{"formula": "a-SiO2/a-HfO2 interface with Sn–Tl oxide interlayer (cation ratio 75:25)", "xc": "ML-DFT (r2SCAN)", "remark": "a learned potential made the glass; this method failed a lab check; the HfO2 is largely crystalline", "threshold-voltage change (ΔVTH) [V]": -0.335}
{"formula": "HfSiYOx glass (Hf:Si:Y = 83:11:6)", "xc": "ML-r²SCAN+rVV10", "remark": "a learned potential made the glass", "formation energy [eV atom⁻¹]": -3.66}
{"formula": "Sm2MgO4", "sg": "Pccn", "case": "at 300 K", "xc": "ML-DFT (r2SCAN)", "monoisotopic lattice thermal conductivity [W/m·K]": 3.3}
{"formula": "Sr3Al12Ag3As5P10", "sg": "P-1", "case": "Li replacing Sr", "xc": "ML-hybrid DFT (HSE06)", "remark": "further charges may be stable", "charge-state transition level (0/−1) referenced to the VBM [eV]": 0.08}
{"formula": "crystalline TaVN2/a-Al2O3", "xc": "ML-DFT (r2SCAN)", "remark": "a learned potential made the glass", "unrelaxed work of adhesion [J/m²]": 1.73}
{"formula": "Ba3Pt4Zn4", "sg": "I-43m", "xc": "ML-DFT (r2SCAN)", "plasma frequency [eV]": 2.81}
{"formula": "beryllium sulfide (110)/Te2SO7(010) heterojunction", "xc": "ML-r²SCAN+rVV10 with HSE06 band edges", "band offset VBM(BeS) − VBM(Te2SO7) [eV]": 3.02}
{"formula": "Sr3SnSe4", "sg": "R-3m", "case": "temperature: 300", "xc": "ML-r²SCAN+rVV10", "directionally averaged lattice thermal conductivity κl at room temperature for a monoisotopic composition (Peierls–Boltzmann equation, r2SCAN) [W/m·K]": 1.59}
{"formula": "ordered Cs2HfMg0.5Cd0.5S4", "sg": "Fddd", "case": "temperature: 300", "xc": "ML-r²SCAN+rVV10", "directionally averaged lattice thermal conductivity κl at room temperature for a monoisotopic composition (Peierls–Boltzmann equation, r2SCAN) [W/m·K]": 0.68}
{"formula": "Ti2Nb3O10(103)", "sg": "P4_2/mnm", "xc": "ML-DFT (r2SCAN)", "surface energy γ [J/m²]": 1.02}
{"formula": "V2P2N", "sg": "P6_3/mmc", "xc": "ML-DFT (r2SCAN)", "predicted VBM–CBM gap [eV]": 0.00}
{"formula": "MnCo3F11", "sg": "R-3", "xc": "ML-hybrid DFT (HSE06)", "high-frequency dielectric constant ε∞": 2.92}
{"formula": "Al8BRuRh4", "sg": "P3", "case": "neutral Rh vacancy, Rh-rich limit", "xc": "ML-DFT (r2SCAN)", "formation energy E_f [eV]": 2.52}
{"formula": "RaTiO3", "sg": "P4mm", "case": "O vacancy hopping, ion charge: -2, path: the easiest", "xc": "ML-r²SCAN on a learned potential's paths", "activation barrier for hopping [eV]": 0.55}
{"formula": "AuMg2(101)", "sg": "I4/mmm", "xc": "ML-DFT (r2SCAN)", "WF [eV]": 3.55}
{"formula": "orthorhombic perovskite strontium hafnate", "sg": "Pnma", "case": "neutral Hf vacancy, Hf-rich limit", "xc": "ML-DFT (r2SCAN)", "formation energy E_f [eV]": 16.49}
{"formula": "Im-3m Cs(111) on P63/mmc WSe2(0001)", "xc": "ML-r²SCAN+rVV10 with HSE06 band edges", "remark": "this method failed a lab check", "Schottky barrier height for electrons [eV]": 0.35}
{"formula": "indium germanate (110)/magnesium germanide (110) heterojunction", "xc": "ML-r²SCAN+rVV10 with HSE06 band edges", "band offset VBM(In2Ge2O7) − VBM(Mg2Ge) [eV]": -3.95}
{"formula": "La2Ta3O8S2", "sg": "Pnnm", "case": "H interstitial defect", "xc": "ML-r²SCAN with HSE06 band edges", "remark": "further charges may be stable", "charge-state transition level (+1/0) referenced to the VBM [eV]": 0.73}
{"formula": "Bi2SnTe4", "sg": "R-3m", "xc": "ML-DFT (r2SCAN)", "high-frequency dielectric constant ε∞": 28.8}
{"formula": "CaLa4Y5", "sg": "C2/m", "xc": "ML-DFT (r2SCAN)", "ΔHf [eV atom⁻¹]": 0.06}
{"formula": "Na2CeCdSe4", "sg": "P2/m", "xc": "ML-r²SCAN+rVV10", "G [GPa]": 22.4}
{"formula": "AgCu2AsS4", "sg": "I-42m", "case": "Mo replacing As", "xc": "ML-r²SCAN with HSE06 band edges", "remark": "further charges may be stable", "charge-state transition level (0/−1) referenced to the VBM [eV]": 1.07}
{"formula": "Si-Al-Mg-Ca-O-N glass (cation ratio Si:Al:Mg:Ca = 53:19:18:10, N/(N+O) = 0.65)", "xc": "ML-r²SCAN with HSE06's shift", "remark": "a learned potential made the glass; this method failed a lab check", "predicted band gap energy by the Tauc method [eV]": 4.65}